{"formula": "ZrTi4Zn2Ga", "sg": "P4/mmm", "xc": "ML-r2SCAN", "Im ε_inter at ħω = 0.75 eV": 45}
{"formula": "Sr-Mg-Ag-Al compound SrMgAgAl2", "sg": "No. 119", "xc": "ML-r2SCAN", "Im ε_inter at ħω = 0.75 eV": 26}
{"formula": "Ru-Ni-Cu-Zn compound RuNiCuZn", "sg": "No. 216", "xc": "ML-r2SCAN", "Im ε_inter at ħω = 0.75 eV": 51}
{"formula": "CrMnP2 (chromium manganese phosphide)", "sg": "No. 26", "xc": "ML-r2SCAN", "Im ε_inter at ħω = 0.75 eV": 34}
{"formula": "Pt-Ag-Au compound Pt2Ag8Au", "sg": "No. 12", "xc": "ML-r2SCAN", "Im ε_inter at ħω = 0.75 eV": 35}
{"formula": "Ca2Cu7Ga", "sg": "P-4m2", "xc": "ML-r2SCAN", "Im ε_inter at ħω = 0.75 eV": 58}
{"formula": "Ba3InFeRu", "sg": "R-3m", "xc": "ML-r2SCAN", "Im ε_inter at ħω = 0.75 eV": 26}
{"formula": "ScNi3As2 (scandium nickel arsenide)", "sg": "No. 12", "xc": "ML-r2SCAN", "Im ε_inter at ħω = 0.75 eV": 43}